SrHgSiS4 (Pnn2), Sr vacancy migration, ion charge: 2, path: the easiest
functional: ML-r2SCAN on a learned potential's paths
migration energy barrier: 1.16 eV

Nb2RhZn (Pmmm), Rh migration by the interstitial mechanism, path: the easiest
functional: ML-r2SCAN on a learned potential's paths
migration energy barrier: 0.50 eV

Ni6Be5Al (P4/mmm), migration of the Ni interstitial, path: the easiest
functional: ML-r2SCAN on a learned potential's paths
migration energy barrier: 0.19 eV

Sr5Be8Ge3O19 (Cmcm), migration of the Sr interstitial, ion charge: 2, path: the easiest
functional: ML-r2SCAN on a learned potential's paths
migration energy barrier: 1.70 eV

InGaSb2 (P-4m2), migration of the Ga interstitial, ion charge: 3, path: the easiest
functional: ML-r2SCAN+rVV10 on a learned potential's paths
migration energy barrier: 0.76 eV

SnBr2 (Pnma), Br migration by the interstitial mechanism, charge: -1, path: the easiest
functional: ML-r2SCAN+rVV10 on a learned potential's paths
migration energy barrier: 0.12 eV

LuAl3N4 (Cm), migration of the Al interstitial, ion charge: 3, path: the easiest
functional: ML-r2SCAN on a learned potential's paths
migration energy barrier: 0.94 eV

CuGa2 (P4/mmm), migration of the Cu interstitial, path: the easiest
functional: ML-r2SCAN on a learned potential's paths
migration energy barrier: 0.29 eV

K2Na4Fe2O5 (P42/mnm), K migration by the vacancy mechanism, charge: 2, path: the easiest
functional: ML-r2SCAN+U on a learned potential's paths
migration energy barrier: 0.55 eV

GaAlP2 (I-42d), Al migration by the interstitial mechanism, charge: 3, path: the easiest
functional: ML-HSE06 on a learned potential's paths
migration energy barrier: 1.27 eV

TaGa2 (I41/amd), migration of the Ta interstitial, path: the easiest
functional: ML-r2SCAN on a learned potential's paths
migration energy barrier: 0.76 eV

SrSnO3 (strontium tin oxide) (Pm-3m), O vacancy migration, ion charge: -2, path: the easiest
functional: ML-r2SCAN on a learned potential's paths
migration energy barrier: 0.56 eV

Hf3Mg4Ta9Ru8 (P-3m1), Hf vacancy migration, path: the easiest
functional: ML-r2SCAN on a learned potential's paths
migration energy barrier: 2.26 eV

PbGe3Se4 (Pm), Se vacancy migration, ion charge: -2, path: the easiest
functional: ML-r2SCAN+rVV10 on a learned potential's paths
migration energy barrier: 0.77 eV

Cr2ZrN4 (Pbcn), Cr migration by the vacancy mechanism, charge: 1, path: the easiest
functional: ML-HSE06 on a learned potential's paths
migration energy barrier: 2.50 eV

Ba3NdRhO6 (R-3c), Ba migration by the interstitial mechanism, charge: 2, path: the easiest
functional: ML-HSE06 on a learned potential's paths
migration energy barrier: 0.34 eV

Co3Pt7 (P4/mmm), migration of the Co interstitial, path: the easiest
functional: ML-r2SCAN on a learned potential's paths
migration energy barrier: 0.72 eV

Bi2MgTe4 (P4/ncc), migration of the Te interstitial, ion charge: -2, path: the easiest
functional: ML-HSE06 on a learned potential's paths
migration energy barrier: 0.30 eV

Nb2C (Pbcn), Nb migration by the vacancy mechanism, path: the easiest
functional: ML-r2SCAN on a learned potential's paths
migration energy barrier: 2.25 eV

Fr3CuF6 (P-1), F migration by the vacancy mechanism, charge: 1, path: the easiest
functional: ML-r2SCAN on a learned potential's paths
migration energy barrier: 0.41 eV

In4Sb2SeBr (Pmmm), migration of the Se interstitial, path: the easiest
functional: ML-r2SCAN+rVV10 on a learned potential's paths
migration energy barrier: 0.66 eV

NbS2 (R3m), S migration by the interstitial mechanism, path: the easiest
functional: ML-r2SCAN+rVV10 on a learned potential's paths
migration energy barrier: 0.45 eV

Ba6Ge2ON (Fm-3m), O vacancy migration, path: the easiest
functional: ML-r2SCAN on a learned potential's paths
migration energy barrier: 2.12 eV

Rh7CdAs2 (I4/mmm), Rh vacancy migration, path: the easiest
functional: ML-r2SCAN on a learned potential's paths
migration energy barrier: 1.57 eV